Estimated by a model fitted to DFT

Q: What does surrogate r²SCAN+rVV10 give for tetragonal TiH2(112) on a hexagonal GaN(11-20) substrate (remark: this method failed a lab check: work of separation)?
A: The W_sep is 1.99 J/m².

Q: What does surrogate r²SCAN+rVV10 give for P63mc MoN(10-11) on Fm-3m VH2(111)?
A: The W_sep is 3.23 J/m².

Task: estimate the surrogate r²SCAN+rVV10 result for hexagonal Ti2AlC(0001) on a trigonal Ac2O3(01-11) substrate (remark: this method failed a lab check: work of separation).
Answer: W_sep 1.64 J/m²

Task: estimate the surrogate r²SCAN+rVV10 result for the Ag(001)/BN(110) (zinc blende structure) interface (remark: this method failed its lab check).
Answer: W_sep 0.97 J/m²

Task: estimate the surrogate r²SCAN+rVV10 result for cubic DyH2(110) on a cubic Lu2O3(110) substrate (remark: this method failed a lab check: work of separation).
Answer: W_sep 1.79 J/m²

Task: estimate the surrogate r²SCAN+rVV10 result for orthorhombic CoB(110) on a tetragonal CuAl2(101) substrate.
Answer: W_sep 3.75 J/m²

Task: estimate the surrogate r²SCAN+rVV10 result for cubic ScSe(100) on a hexagonal MoC(11-20) substrate.
Answer: W_sep 2.24 J/m²

Q: What does surrogate r²SCAN+rVV10 give for orthorhombic SrRuO3(010) on a cubic CoGa(110) substrate?
A: The W_sep is 2.4 J/m².

Task: estimate the surrogate r²SCAN+rVV10 result for C49 ZrSi2(010) on a fcc Pb(110) substrate.
Answer: W_sep 1.84 J/m²

Task: estimate the surrogate r²SCAN+rVV10 result for the Zr(0001)/Mo5Si3(101) (W5Si3 type) interface (remark: this method has passed no lab check, and failed one on pairs that react).
Answer: W_sep 4.38 J/m²

Q: What does surrogate r²SCAN+rVV10 give for I-42m Cu2CdSnS4(001) on Pca21 HfO2(100)?
A: The W_sep is 0.45 J/m².

Task: estimate the surrogate r²SCAN+rVV10 result for Pnma PtSi(011) on Pnma PdSi(011).
Answer: W_sep 2.92 J/m²